Approximate values from a learned model for possibly hypothetical materials.

ML-HSE06 hybrid DFT predicts that Ag₂PO₄ [P2₁/m, #11] has a predicted band-gap energy of 0.1 eV.

ML-HSE06 hybrid DFT predicts that Rb₃LiCr₂O₈ [P3̄m1, #164] has a predicted band-gap energy of 4.4 eV.

ML-HSE06 hybrid DFT predicts that Na₇LiTl₄Bi₄Cl₂₄ [P2₁3, #198] has a predicted band-gap energy of 4.4 eV.

an ML model of an optimally tuned hybrid with spin-orbit coupling predicts that Y4Be3O9 [R3] has a predicted band-gap energy of 7.0 eV.

ML-HSE06+D3 predicts that MgAlHfN₃ [P2₁, #4] has a predicted band-gap energy of 4.2 eV.

ML-HSE06 hybrid DFT gives SrMg₂F₆ [Pnma, #62] a predicted band-gap energy of 9.5 eV.

ML-HSE06 hybrid DFT gives C₁₈H₂₄N₂O₄ [P1̄, #2] a predicted band-gap energy of 3.8 eV.

ML-HSE06 hybrid DFT predicts that BaSr₂MgO₄ [Cmmm, #65] has a predicted band-gap energy of 3.9 eV.

ML-HSE06 hybrid DFT gives CdTiSbAs [Cc, #9] a predicted band-gap energy of 0.7 eV.

ML-HSE06 hybrid DFT predicts that C₁₈H₁₀ClN₃O₃ [P1̄, #2] has a predicted band-gap energy of 2.8 eV.

ML-HSE06 hybrid DFT gives NaIn2AgGe2S4 [P1] a predicted band-gap energy of 1.2 eV.

ML-HSE06 hybrid DFT gives AgCoF₄ [P2₁/c, #14] a predicted band-gap energy of 1.8 eV.

ML-HSE06 hybrid DFT gives CaMgPCl [R-3m] a predicted band-gap energy of 2.8 eV.

ML-HSE06 hybrid DFT predicts that SrCrIrO₄ [Pnma, #62] has a predicted band-gap energy of 2.4 eV.

ML-HSE06 hybrid DFT gives La24Al7IrO48 [P1] a predicted band-gap energy of 2.6 eV.

ML-HSE06 hybrid DFT predicts that HfZr₄N [P6₃/mmc, #194] has a predicted band-gap energy of 0.0 eV.

ML-HSE06 hybrid DFT predicts that AgGaC₄N₄ [P4̄3m, #215] has a predicted band-gap energy of 6.0 eV.

ML-DD-RSH-CAM with spin-orbit coupling gives BeSiAs2 [I-42d] a predicted band-gap energy of 1.6 eV.

ML-HSE06 hybrid DFT gives C14H8N6Ni2 [C2/c] a predicted band-gap energy of 3.5 eV.

ML-HSE06 hybrid DFT predicts that Al₈B₄Mo₄RuRh [P6̄2m, #189] has a predicted band-gap energy of 0.0 eV.

ML-HSE06+D3 predicts that W₃Ga₂S₉ [P6̄2m, #189] has a predicted band-gap energy of 1.7 eV.

ML-HSE06 hybrid DFT gives CoGeS [P21/c] a predicted band-gap energy of 0.7 eV.

ML-HSE06 hybrid DFT gives LaSmSiO5 [I4/mmm] (remark: 4f levels left out) a predicted band-gap energy of 5.7 eV.

ML-HSE06 hybrid DFT gives K₂Na₃MgVSe₄S₂ [P1̄, #2] a predicted band-gap energy of 1.9 eV.

ML-G0W0 with spin-orbit coupling predicts that AlNbO4 [C2/c] has a predicted band-gap energy of 5.6 eV.

ML-HSE06 hybrid DFT gives Ba2CoO4 [I4/mmm] a predicted band-gap energy of 0.1 eV.

ML-G0W0 with spin-orbit coupling predicts that SrYCuTeSe2 [P21] has a predicted band-gap energy of 1.7 eV.

ML-HSE06 hybrid DFT gives Na₄La₄Ce₃Cu₄O₁₉ [Cm, #8] a predicted band-gap energy of 0.8 eV.

ML-HSE06 hybrid DFT predicts that NaNi2AgSb8 [P21/c] has a predicted band-gap energy of 0.0 eV.

ML-HSE06 hybrid DFT gives BeZrN2 [I-42d] a predicted band-gap energy of 3.2 eV.

ML-HSE06 hybrid DFT gives RbVAs₃H₂Cl₁₇ [P1, #1] a predicted band-gap energy of 2.7 eV.

ML-G0W0 with spin-orbit coupling predicts that Al2TeSe2 [Cc] has a predicted band-gap energy of 3.2 eV.